Neural-network predictions for materials that may not exist (not calculations).

Compound	Method	Remark	Result
a-As₀.₁₁Sb₀.₁₈Se₀.₇₁	ML-r²SCAN+D3	a learned potential made the glass	predicted gap without tail states 1.21 eV
a-As₀.₅₁Te₀.₄₉	ML-HSE06	a learned potential made the glass	predicted gap without tail states 1.36 eV
amorphous Ge22Si8Ga14Se47Te9	ML-r²SCAN+D3	a learned potential made the glass	predicted gap without tail states 1.66 eV
a-Ge₀.₂₃Si₀.₀₃Se₀.₇₄	ML-r²SCAN+D3	a learned potential made the glass	predicted gap without tail states 1.80 eV
a-Ga₀.₂₉Ge₀.₂Si₀.₀₇Se₀.₄₄	ML-r²SCAN+D3	a learned potential made the glass	predicted gap without tail states 1.69 eV
a-Ga₀.₀₄Ge₀.₂₇Sb₀.₂₄Se₀.₄₅	ML-HSE06	a learned potential made the glass	predicted gap without tail states 1.60 eV
amorphous silicon yttrium strontium oxynitride (Y/(Si+Y+Sr) = 0.27, Sr/(Si+Y+Sr) = 0.13, N/(N+O) = 0.06)	ML-HSE06	a learned potential made the glass	predicted gap with tail states 5.08 eV
a-La₀.₆₇Mg₀.₂₂Ta₀.₁₁O₁.₅	ML-HSE06	a learned potential made the glass	predicted gap with tail states 4.83 eV
amorphous Si51Rh49 oxide	ML-r²SCAN	a learned potential made the glass	predicted gap with tail states 2.89 eV
amorphous As20Se52Te28	ML-r²SCAN+D3	a learned potential made the glass	predicted gap without tail states 1.25 eV
a-Ge₀.₁₃Te₀.₄S₀.₄₇	ML-HSE06	a learned potential made the glass	predicted gap without tail states 1.75 eV
a-Si₀.₅₄Y₀.₃₁Al₀.₁₅O₁.₇₇	ML-r²SCAN	a learned potential made the glass	predicted gap with tail states 4.68 eV
amorphous Sb4Ga8S88	ML-r²SCAN+D3	a learned potential made the glass	predicted gap without tail states 1.79 eV
a-Si₀.₇₂Zr₀.₂₁Ta₀.₀₇O₂.₀₃₅	ML-r²SCAN	a learned potential made the glass	predicted gap with tail states 4.28 eV
a-Mg₀.₁As₀.₄₉Te₀.₃Se₀.₁₁	ML-HSE06	a learned potential made the glass	predicted gap without tail states 1.67 eV
a-Ga₀.₃₃S₀.₆₇	ML-r²SCAN+D3	a learned potential made the glass	predicted gap without tail states 2.11 eV